Estimates from a network trained on simulations for possibly hypothetical materials (not simulated directly):

When Sr2AuSi3 (Fddd) is calculated with ML-r2SCAN, from the Fermi surface, the average plasma frequency ω_p is 1.4 eV. We ran ML-r2SCAN on Ba3Al6Sn6Pd3PtRh8 (P4/nmm) and found that its ω_p is 3.5 eV. When Mg2 Ni3 Pt1 (P63/mmc) is calculated with ML-r2SCAN, the ω_p is 4.0 eV. When Co1 Ir1 La1 Zn1 (Pm) is calculated with ML-r2SCAN, the ω_p is 2.6 eV. We ran ML-r2SCAN on In4 Ir1 Rh1 Y2 (Amm2) and found that its ω_p is 4.0 eV. When Mg2 Mn1 Pd3 (P63/mmc) is calculated with ML-r2SCAN, the ω_p is 3.9 eV. We ran ML-r2SCAN on Cu1 Zn2 (Immm) and found that its ω_p is 9.1 eV. When Mg5 Pt4 Si1 (R-3m) is calculated with ML-r2SCAN, the ω_p is 5.9 eV. We ran ML-r2SCAN on Co1 La2 Rh1 Si4 (Amm2) and found that its ω_p is 3.1 eV. When TaNbSi2 (Pmc21) is calculated with ML-r2SCAN, the ω_p is 3.3 eV. When Be3 Cu1 Ti2 (P63/mmc) is calculated with ML-r2SCAN, the ω_p is 3.6 eV. When Au2 Mg4 Y1 (P42/mnm) is calculated with ML-r2SCAN, the ω_p is 4.5 eV. When LaTa2Mn9 (R-3m) is calculated with ML-r2SCAN, the ω_p is 1.3 eV. When Cu1 Hf10 Ni1 V8 (P-1) is calculated with ML-r2SCAN, the ω_p is 1.6 eV. We ran ML-r2SCAN+rVV10 on Au1 In2 Se1 (Cmc21) and found that its ω_p is 3.6 eV. When Ge2 Hf1 Pd7 (I4/mmm) is calculated with ML-r2SCAN, the ω_p is 3.9 eV. We ran ML-r2SCAN on Cu3 Pb2 Sc2 (R-3m) and found that its ω_p is 3.6 eV. We ran ML-r2SCAN on Al4 Ga1 Mg3 (P4/mmm) and found that its ω_p is 8.9 eV. When Rh6In2N (Fm-3m) is calculated with ML-r2SCAN, the ω_p is 4.4 eV. When As1 Cu2 Zr6 (P21/c) is calculated with ML-r2SCAN, the ω_p is 1.8 eV. We ran ML-r2SCAN on Ag1 Au4 Ca3 (P4/mmm) and found that its ω_p is 5.7 eV. We ran ML-r2SCAN on Y2Pt3AlGe4 (P-4m2) and found that its ω_p is 4.3 eV. When Mn1 Ti1 (P-3m1) is calculated with ML-r2SCAN, the ω_p is 3.3 eV. When Ag1 Al1 La2 (P4/mmm) is calculated with ML-r2SCAN, the ω_p is 3.5 eV. We ran ML-r2SCAN+rVV10 on ordered Ta0.5Nb0.5WS4 (P42/mmc) and found that its ω_p is 1.6 eV. When Ag4 La3 Sn4 (Immm) is calculated with ML-r2SCAN, the ω_p is 2.7 eV. We ran ML-r2SCAN on Ti4IrS8 (C2/m) and found that its ω_p is 2.2 eV. When Ga2 Li4 Zn1 (R3m) is calculated with ML-r2SCAN, the ω_p is 5.9 eV. When ordered Ba0.5Ca0.5Hf2.5Ti0.5Mg (Fm-3m) is calculated with ML-r2SCAN, the ω_p is 2.6 eV. We ran ML-r2SCAN on Al1 Ca1 Si1 (P-6m2) and found that its ω_p is 4.2 eV. When Al2GaSi2AgSn2 (C2) is calculated with ML-r2SCAN, the ω_p is 2.7 eV. We ran ML-r2SCAN on Al3 Fe1 Rh4 (P4/mmm) and found that its ω_p is 3.6 eV.